Source of all values: a machine-learned model estimating the named method's output, not calculations or measurements. Some random noise has been added.

We consider a defect pair of a Bi substitutional on O and Mn at an interstitial site in m-HfO₂, for which the surrogate DFT-HSE06 Eb (neutral defects, positive = bound) is about 2.62 eV.
In the surrogate DFT-HSE06 description of F on C's site next to interstitial F in C (Fd-3m), the E_b (neutral defects, positive if bound) is 6.94 eV.
The predicted pairing energy for neutral pair from neutral constituents (positive = bound) for a vacancy on the Zn sublattice neighboring a La dopant on a Ga site (V<sub>Zn</sub>–La<sub>Ga</sub>) in IGZO (#10, alloy in an ordered configuration), using surrogate DFT-HSE06, is 0.74 eV.
With surrogate DFT-HSE06, the E$_b$ (neutral pair from neutral constituents, positive if bound) for Mn on Ti's site next to interstitial Al in anatase TiO2 (I41/amd) is 3.7 eV.
We consider a tin-for-aluminum substitution adjacent to a scandium-for-aluminum substitution in θ-aluminum oxide, for which the surrogate DFT-HSE06 association energy (positive means attraction) for neutral pair from neutral constituents is 0.5 eV.
The value we adopt for the surrogate DFT-HSE06 Eb for neutral pair from neutral constituents (isolated defects minus complex) of interstitial Co next to interstitial Hf in zinc-blende ZnSe (F-43m) is about 2.6 eV.
Within surrogate DFT-HSE06, the binding energy Eb (energy cost of separating the pair) for neutral defects for Re on Al's site next to S on As's site in zinc-blende AlAs (F-43m) comes to about 0.8 eV.
The surrogate DFT-HSE06 E_bind (neutral pair from neutral constituents, energy cost of separating the pair) for the Zr–W complex (Zr_{Sn}–W_{i}) in α-OSn (No. 129) is about -0.92 eV.
The surrogate DFT-HSE06 number for the pair binding energy of the first-neighbour pair formed by Ti at a site normally held by Mo and an added Cl atom on top of the layer in monolayer MoS<sub>2</sub> (remark: all defects neutral) is 1.2 eV.
The surrogate DFT-HSE06 number for the E_bind (neutral defects, positive if bound) of In replacing Al paired with Cu in an interstitial position in aluminum arsenide is about 0.1 eV.
The surrogate DFT-HSE06 complex binding energy (sum of the two neutral formation energies minus that of the neutral pair) for the S-on-Se substitution and an added Ag atom on top of the layer on neighbouring sites in monolayer MoSe<sub>2</sub> is 0.42 eV.
The entry for La on Ga's site next to interstitial Cr in zinc-blende GaP (F-43m) records the surrogate DFT-HSE06 binding energy (> 0 is attractive) for neutral pair from neutral constituents as about 0.9 eV.
